crystal	method	n-type barrier height [eV]
Ce(001) on SrHfO3(001) (orthorhombic perovskite structure)	ML-r2SCAN+rVV10 with HSE06 band edges	1.0